Task: estimate the ML-r²SCAN+rVV10 result for the (001) surface of Ni8RhPt2 in C2/m.
Answer: surface formation energy 2.61 J m-2

Task: estimate the ML-r2SCAN result for AgRhO2 in R-3m.
Answer: formation energy -0.68 eV per atom

Task: estimate the ML-r²SCANh result for TiZrSiGe2O9 in P21.
Answer: optical dielectric constant 3.91

Q: What does ML-r2SCAN give for Ga6AuBa(102) in P4/mmm?
A: The E_vac − EF is 3.82 eV.

Q: What does ML-r²SCAN+U and HSE06 give for CrAlMgO4 in P4122?
A: The optical dielectric constant is 3.43.

Task: estimate the ML-r²SCAN with HSE06 band edges result for the point defect Va_Se in MnMg3Se4 in P2/c (under the most favorable growth conditions for the defect) (remark: further charges may be stable).
Answer: defect formation energy at mid-gap 1.60 eV

Task: estimate the ML-r²SCAN+rVV10 result for non-crystalline germanium-antimony (30 at.% Ge and 70 at.% Sb) (remark: a learned potential made the glass).
Answer: Young's modulus 38.2 GPa

Q: What does ML-r²SCAN+D3 give for non-crystalline Si–As–S (27 at.% Si, 7 at.% As and 66 at.% S) (remark: a learned potential made the glass)?
A: The predicted band gap (tail states excluded) is 2.86 eV.

Q: What does ML-r2SCAN give for the (100) surface of K3PS4 in Pmn21 (from the bulk band edges)?
A: The VBM depth below vacuum is 4.78 eV.

Q: What does ML-HSE06 give for Al3Cu6PS2O12 in P-3m1?
A: The predicted band-gap energy is 2.75 eV.

Q: What does ML-r2SCAN give for Rb2GaB5O10·4H2O in C2221?
A: The effective mass of electrons is 0.56 m_0.

Q: What does ML-r²SCAN+rVV10 give for SnS in Fm-3m?
A: The average linear thermal expansion coefficient at 300 K is 23.8 ppm/°C.

Q: What does ML-r2SCAN give for a crystalline MoCoN2 gate electrode on a-HfO2, interfacial oxygen 2 nm⁻² (remark: a learned potential made the glass; this method failed a lab check)?
A: The effective work function of the metal on the dielectric is 4.69 eV.

Q: What does ML-r²SCANh give for MgBaTe2O8 in P2/c?
A: The static εr is 10.6.

Task: estimate the ML-r2SCAN result for Al5Zn3Ba2 in Ibam.
Answer: electrical resistivity at 300 K 25.3 μΩ·cm

Q: What does ML-r²SCAN+rVV10 give for Zn(0001) on YVO4(110) (zircon structure) (remark: this method failed a lab check)?
A: The W_sep is 0.45 J m-2.